| Formula | Symmetry | Method | Interband ε2 at 1.5 eV |
|---|---|---|---|
| AcIrN3 | Cmmm | ML-DFT (r2SCAN) | 10.1 |